crystal; space group; theory; remark; result
La3YSb2 (0 1 1) surface; Immm, No. 71; ML-r²SCAN; -; H adsorption energy (r2SCAN) -1.10 eV
K2BiF5; Pnma; ML-r²SCAN; -; mh 6.3 m0
amorphous SiO2/HfO2 with an oxide layer of 75% V and 25% Ag; -; ML-r²SCAN; "a learned potential made the glass; this method failed a lab check; the HfO2 is largely crystalline"; ΔVT -0.425 V
BaSi6ON8; Pmc21, No. 26; ML-GW (G0W0@r2SCAN); -; predicted Eg 6.43 eV
Al0.125Ga0.875As0.625Sb0.375–AlAs heterointerface, strained to GaAs (001); -; ML-HSE06 + spin-orbit coupling; this method failed a lab check; valence band offset ΔEv (positive if lower in the second layer) 1.10 eV
RbB3N2H12; P21/c, No. 14; ML-r²SCAN; -; bulk modulus B0 11.2 GPa
amorphous Cu72Si15Al13 oxynitride with 50% N; -; ML-r2SCAN+rVV10; a learned potential made the glass; energy of formation -1.02 eV atom⁻¹
Ce (111)–KCl (001) (rock salt structure) interface; -; ML-r2SCAN+rVV10; this method failed a lab check; work of interfacial separation per unit area 0.38 J/m²